Machine-learning estimates, not calculations

beta-Ga2O3 (C2/m), Ti on Ga's site next to Ti on Ga's site by ML-predicted DFT-HSE06 => complex binding energy for Ti_Ga (q = 0) + Ti_Ga (q = 0) -> (Ti_Ga–Ti_Ga) (q = 0) (> 0 is attractive) 0 eV
monoclinic ZrO2, Sc_Zr-Na_i pair by ML-DFT-HSE06 => complex binding energy for Fermi level at the host's own trapped hole's level (> 0 is attractive) 0.13 eV
wurtzite GaN (P63mc), Ti_Ga-H_i pair by ML-estimated DFT-HSE06 => complex binding energy for Fermi energy at the conduction band edge (> 0 is attractive) 0.96 eV
diamond-cubic Si (Fd-3m), V_Si-mediated B_Si diffusion, doubly negative by ML-estimated DFT-HSE06 => migration barrier 2.2 eV
periclase (MgO), Nb_Mg-Ti_Mg pair by ML-DFT-HSE06 (remark: shallow levels aren't counted) => (4+/3+) thermodynamic transition level above the valence band edge 2.18 eV
HfO2 (Pca21), B on Hf's site next to Y on Hf's site by ML-predicted DFT-HSE06 => complex binding energy for B_Hf (q = -3) + Y_Hf (q = -1) -> (B_Hf–Y_Hf) (q = -4) (> 0 is attractive) -0.17 eV
2H-MoS2 (P63/mmc), Cl on S's site next to Mg on Mo's site by ML-predicted DFT-HSE06 (remark: shallow levels aren't counted) => (0/1-) thermodynamic transition level above the valence band edge 0.2 eV
low quartz (SiO2), Mg_Si-N_i pair by ML-predicted DFT-HSE06 => complex binding energy for Mg_Si (q = 0) + N_i (q = +1) -> (Mg_Si–N_i) (q = +1) (> 0 is attractive) 3.31 eV